Estimated by a model fitted to DFT

| compound | symmetry | case | theory | remark | result |
|---|---|---|---|---|---|
| 4H-SiC | - | N_Si-O_C complex | ML-estimated HSE06 | - | neutral binding energy 3.01 eV |
| ZnSe | F-43m | C migration by the interstitial mechanism, zinc-blende, charge 0 | estimated r2SCAN | - | migration barrier 0.97 eV |
| A-type La2O3 | - | extra N atom between lattice sites next to an extra Mn atom between lattice sites | surrogate HSE06 | shallow levels aren't counted | +2/+1 ionization level above the VBM 2.47 eV |
| h-BN | - | nearest-neighbor pair of La on the B site and Be on the B site | ML-HSE06 | shallow levels aren't counted | transition level above valence band (0/-1) 2.55 eV |